Values estimated by a neural network for known or invented materials (not first-principles results):

[ML-r2SCAN+rVV10] non-crystalline 32.5Nb2O5–46.4SiO2–21.2ZrO2 (mol%) (remark: a learned potential made the glass): Young's modulus = 68 GPa
[ML-r2SCAN+rVV10] non-crystalline 50.4Ta2O5–37.4TiO2–12.2Ga2O3 (mol%) (remark: a learned potential made the glass): Young's modulus = 94 GPa
[ML-r2SCAN+rVV10] amorphous Ge95B5 oxide (remark: a learned potential made the glass): Young's modulus = 42.3 GPa
[ML-r2SCAN+rVV10] amorphous Ge8Te92 (remark: a learned potential made the glass): Young's modulus = 19.0 GPa
[ML-r2SCAN+rVV10] non-crystalline Ag31S69 (remark: a learned potential made the glass): Young's modulus = 29.6 GPa
[ML-r2SCAN+rVV10] amorphous Sn13Sb12Te51Se24 (remark: a learned potential made the glass): Young's modulus = 21.2 GPa
[ML-r2SCAN+rVV10] non-crystalline N43Si57 (2.413 g/cm3) (remark: a learned potential made the glass): Young's modulus = 154 GPa
[ML-DFT (r2SCAN)] a-Fe53B28As11Ni8 (remark: a learned potential made the glass; the modulus is about 15% above a fully relaxed glass's): Young's modulus = 158 GPa
[ML-r2SCAN+rVV10] amorphous Zr71Y29 oxide (remark: a learned potential made the glass): Young's modulus = 133 GPa
[ML-r2SCAN+rVV10] non-crystalline Ag18Si3Se79 (remark: a learned potential made the glass): Young's modulus = 22.0 GPa
[ML-r2SCAN+rVV10] non-crystalline As42Sb29Ga29 (remark: a learned potential made the glass): Young's modulus = 47.3 GPa
[ML-DFT (r2SCAN)] a-Fe49Co39Zr12 (remark: a learned potential made the glass; the modulus is about 15% above a fully relaxed glass's): Young's modulus = 141 GPa
[ML-r2SCAN+rVV10] amorphous As7Ge17S76 (remark: a learned potential made the glass): Young's modulus = 11.7 GPa
[ML-DFT (r2SCAN)] a-Mo68Al32 (remark: a learned potential made the glass; the modulus is about 15% above a fully relaxed glass's): Young's modulus = 172 GPa
[ML-r2SCAN+rVV10] non-crystalline 48.1Na2O–47.3HfO2–4.6Y2O3 (mol%) (remark: a learned potential made the glass): Young's modulus = 65 GPa
[ML-r2SCAN+rVV10] non-crystalline 65.3ZrO2–31.1HfO2–3.6Al2O3 (mol%) (remark: a learned potential made the glass): Young's modulus = 143 GPa